Estimates, from a fitted model

Table. ML-estimated lattice part of the thermal conductivity [W/(m K)].
AuInLu: 3.57
Ge₀.₅₁Sb₂Te₀.₄₉Ru: 2.01
MgSiTe₄Tl₂: 0.377
Ca₃LaSb₃: 1.47
As₃Cr: 4.87
Pb₀.₄Sn₀.₃₉₂Si₀.₀₀₈In₀.₂Te: 1.01
Sb₂SnTi₅: 3.82
Ho3V3Ga4O18: 2.65